# ML estimates for known or invented materials (not calculations)

formula  space group  theory  ΔHf [eV atom⁻¹]
Th₂Ta₃Co₄B₄C₂  P3̄m1  ML-r²SCAN  -0.5
Mo₂InSn  P6/mmm  ML-r²SCAN  0.2